Machine-learning estimates, not calculations

| Compound | Theory | Remark | Work of separation [J/m²] |
|---|---|---|---|
| hexagonal Nb₂GaC (0001)/cubic NiAl (110) | estimated r²SCAN+rVV10 | - | 4.33 |
| cubic Rh (111)/monoclinic Ag₂ZnSiO₄ (010) | estimated r²SCAN+rVV10 | this method failed a lab check: work of separation | 1.89 |
| cubic Ni (111)/cubic TiRe (111) | estimated r²SCAN+rVV10 | - | 4.75 |
| tetragonal In (101)/hexagonal Mg (10-11) | estimated r²SCAN+rVV10 | - | 1.35 |
| tetragonal AlGaAs₂ (001) [zincblende (100)]/trigonal Mg₃Sb₂ (0001) | estimated r²SCAN+rVV10 | - | 1.1 |
| tetragonal TaRu (110)/orthorhombic TaNi₃ (100) | estimated r²SCAN+rVV10 | - | 5.22 |
| La (111) in contact with HfO₂ (111) (baddeleyite structure) | estimated r²SCAN+rVV10 | this method failed a lab check: a work of adhesion's change between two substrates | 1.67 |
| P63/mmc MnAs(10-11) on Fd-3m Si(111) | estimated r²SCAN+rVV10 | this method failed a lab check: work of separation | 2.19 |
| cubic ScPt₃ (100)/cubic Th (100) | estimated r²SCAN+rVV10 | - | 4.4 |
| Cmcm ScSi(001) on Pmn21 AgCu2PS4(010) | estimated r²SCAN+rVV10 | this method failed a lab check: work of separation | 1.34 |
| Fd-3m LaRu2(100) on P63/mmc Er(10-10) | estimated r²SCAN+rVV10 | - | 3.41 |
| cubic TiC (100)/hexagonal CoSn (10-10) | estimated r²SCAN+rVV10 | - | 2.26 |
| orthorhombic HfSi (110)/tetragonal CaWO₄ (001) | estimated r²SCAN+rVV10 | this method failed a lab check: work of separation | 0.77 |
| hexagonal Mo₂GaC (10-10)/cubic ScPdSb (100) | estimated r²SCAN+rVV10 | this method failed a lab check: work of separation | 1.62 |
| Pm-3m Na3OCl(100) on I-42m Cu2CdGeTe4(001) | estimated r²SCAN+rVV10 | - | 0.89 |
| CuZn (110) in contact with LiNbO₃ (11−20) (lithium niobate type) | estimated r²SCAN+rVV10 | this method failed a lab check: a work of adhesion's change between two substrates | 0.74 |